# Learned estimates of DFT results (not calculations)

RbYIn2Cl6 in R3
functional: ML-r²SCAN+rVV10
average electron effective mass: 1.57 m0